ML-r2SCAN meta-GGA gives the interface between largely disordered BaTi and a-Al₂O₃ (remark: a learned potential made the glass; this method failed a lab check) an effective work function of 3.12 eV. ML-r2SCAN meta-GGA predicts that the interface between crystalline AuPt and a-Al₂O₃, interfacial oxygen 4.5 nm⁻² (remark: a learned potential made the glass; this method failed a lab check) has an effective work function of 6.49 eV. ML-r2SCAN meta-GGA gives Pt3La on amorphous SiO2 (remark: a learned potential made the glass; this method failed a lab check) an effective work function of 3.74 eV. ML-r2SCAN meta-GGA gives the interface between Sr₃Fe and a-Al₂O₃ (remark: a learned potential made the glass; this method failed a lab check) an effective work function of 3.28 eV. ML-r2SCAN meta-GGA gives crystalline HfN on amorphous ZrO2 with 4.5 O/nm² between them (remark: a learned potential made the glass; this method failed a lab check) an effective work function of 3.67 eV. ML-r2SCAN meta-GGA gives the interface between crystalline HfNbN₂ and a-HfSiO₄, interfacial oxygen 7 nm⁻² (remark: a learned potential made the glass; this method failed a lab check) an effective work function of 5.05 eV. ML-r2SCAN meta-GGA predicts that the interface between crystalline MoAlN₂ and a-HfO₂, interfacial oxygen 4.5 nm⁻² (remark: a learned potential made the glass; this method failed a lab check) has an effective work function of 4.69 eV. ML-r2SCAN meta-GGA gives the interface between crystalline NbZrN₂ and a-Al₂O₃ (remark: a learned potential made the glass; this method failed a lab check) an effective work function of 4.08 eV. ML-r2SCAN meta-GGA predicts that crystalline W3ScN4 on amorphous HfO2 (remark: a learned potential made the glass; this method failed a lab check) has an effective work function of 4.09 eV. ML-r2SCAN meta-GGA predicts that La3Ir on amorphous Al2O3 (remark: a learned potential made the glass; this method failed a lab check) has an effective work function of 3.36 eV. ML-r2SCAN meta-GGA predicts that the interface between crystalline Ti₃MoN₄ and a-HfO₂ (remark: a learned potential made the glass; this method failed a lab check) has an effective work function of 3.76 eV. ML-r2SCAN meta-GGA gives the interface between crystalline Zr₃HfN₄ and a-HfO₂, interfacial oxygen 7 nm⁻² (remark: a learned potential made the glass; this method failed a lab check) an effective work function of 4.37 eV. ML-r2SCAN meta-GGA predicts that V3La on amorphous HfSiO4 (remark: a learned potential made the glass; this method failed a lab check) has an effective work function of 3.69 eV. ML-r2SCAN meta-GGA gives the interface between Pb and a-HfSiO₄ (remark: a learned potential made the glass; this method failed a lab check) an effective work function of 4.23 eV. ML-r2SCAN meta-GGA predicts that crystalline NbW on amorphous ZrO2 (remark: a learned potential made the glass; this method failed a lab check) has an effective work function of 3.79 eV. ML-r2SCAN meta-GGA gives the interface between crystalline Nb₃ZrN₄ and a-SiO₂ (remark: a learned potential made the glass; this method failed a lab check) an effective work function of 4.09 eV.